Machine-learning estimates, not calculations

[ML-r2SCAN+rVV10] orthorhombic Ag3AsS4(110)/cubic CsPbF3(100) interface: work of separation (WoS) = 0.36 J/m^2
[ML-r2SCAN+rVV10] P63/mmc NiSb(10-10) on Pnnm RuP2(010) (remark: this method failed a lab check: work of separation): work of separation (WoS) = 1.92 J/m^2
[ML-r2SCAN+rVV10] cubic PdGa(100)/cubic PrMg(100) interface: work of separation (WoS) = 2.51 J/m^2
[ML-r2SCAN+rVV10] hexagonal AuSn(10-11)/cubic NaF(100) interface (remark: this method failed a lab check: work of separation): work of separation (WoS) = 0.37 J/m^2
[ML-r2SCAN+rVV10] hexagonal Hf5Si3(0001)/orthorhombic AgCuS(001) interface (remark: this method failed a lab check: work of separation): work of separation (WoS) = 3.5 J/m^2
[ML-r2SCAN+rVV10] cubic YZn(110)/cubic Cr(100) interface: work of separation (WoS) = 2.56 J/m^2
[ML-r2SCAN+rVV10] Cmcm ScGe(001) on Pm-3m HoTl(110): work of separation (WoS) = 1.89 J/m^2
[ML-r2SCAN+rVV10] orthorhombic CaBr2(100)/rhombohedral TeO3(01-12) interface: work of separation (WoS) = 1.02 J/m^2
[ML-r2SCAN+rVV10] tetragonal Gd2BiO2(001)/tetragonal Pt2Si(112) interface: work of separation (WoS) = 2.88 J/m^2
[ML-r2SCAN+rVV10] Fm-3m ScS(100) on I4/mmm Y2BiO2(103): work of separation (WoS) = 1.04 J/m^2
[ML-r2SCAN+rVV10] tetragonal BaTe2(100)/orthorhombic Sr3As4(010) interface: work of separation (WoS) = 0.75 J/m^2
[ML-r2SCAN+rVV10] monoclinic CaGa4O7(20-1)/orthorhombic BiF3(100) interface: work of separation (WoS) = 1.5 J/m^2
[ML-r2SCAN+rVV10] hexagonal Co(0001)/cubic ZnTe(110) interface (remark: this method failed a lab check: work of separation): work of separation (WoS) = 1.45 J/m^2
[ML-r2SCAN+rVV10] C2/m BiSe2(100) on I-42d CuInSe2(110): work of separation (WoS) = 0.72 J/m^2
[ML-r2SCAN+rVV10] cubic ScB12(110)/cubic LuIr2(110) interface: work of separation (WoS) = 5.21 J/m^2
[ML-r2SCAN+rVV10] cubic RuAl(100)/orthorhombic MgB4(101) interface (remark: this method failed a lab check: work of separation): work of separation (WoS) = 4.04 J/m^2
[ML-r2SCAN+rVV10] P-62m Pt2Ge(10-10) on I41/amd WB(001): work of separation (WoS) = 3.5 J/m^2
[ML-r2SCAN+rVV10] orthorhombic YGe(111)/hexagonal Hf(10-10) interface: work of separation (WoS) = 2.71 J/m^2
[ML-r2SCAN+rVV10] cubic HoRh(110)/rhombohedral AlF3(01-12) interface (remark: this method failed a lab check: work of separation): work of separation (WoS) = 1.04 J/m^2
[ML-r2SCAN+rVV10] tetragonal Tb2O2Te(102)/trigonal AgScSe2(10-14) interface: work of separation (WoS) = 1.01 J/m^2
[ML-r2SCAN+rVV10] orthorhombic NiSi(001)/hexagonal Mg(10-10) interface: work of separation (WoS) = 2.35 J/m^2
[ML-r2SCAN+rVV10] cubic ScAl3(111)/rhombohedral AlF3(10-11) interface (remark: this method failed a lab check: work of separation): work of separation (WoS) = 0.71 J/m^2
[ML-r2SCAN+rVV10] cubic LaTe(100)/tetragonal CdZnTe2(100) [zincblende (110)] interface (remark: this method failed a lab check: work of separation): work of separation (WoS) = 0.76 J/m^2
[ML-r2SCAN+rVV10] monoclinic CuAl(11-2)/W(110) [Pm-3n] interface: work of separation (WoS) = 4.45 J/m^2
[ML-r2SCAN+rVV10] cubic LaBi(100)/cubic NiSi2(111) interface: work of separation (WoS) = 1.36 J/m^2
[ML-r2SCAN+rVV10] tetragonal TlAlF4(001)/orthorhombic Ca3VN3(100) interface: work of separation (WoS) = 0.78 J/m^2
[ML-r2SCAN+rVV10] Pbam Ru5Si3(110) on Pm-3m ZrRh3(110): work of separation (WoS) = 5.05 J/m^2
[ML-r2SCAN+rVV10] cubic Co(100)/orthorhombic GeAsSe(001) interface (remark: this method failed a lab check: work of separation): work of separation (WoS) = 2.03 J/m^2
[ML-r2SCAN+rVV10] cubic Si(100)/cubic ScF3(100) interface: work of separation (WoS) = 0.96 J/m^2
[ML-r2SCAN+rVV10] tetragonal TaO2(100)/tetragonal Ti3Ge(110) interface: work of separation (WoS) = 2.2 J/m^2
[ML-r2SCAN+rVV10] hexagonal MgB2(10-10)/hexagonal TaS2(0001) interface: work of separation (WoS) = 1.8 J/m^2
[ML-r2SCAN+rVV10] hexagonal TaB2(0001)/hexagonal CdS(0001)A interface (remark: this method failed a lab check: work of separation): work of separation (WoS) = 3.05 J/m^2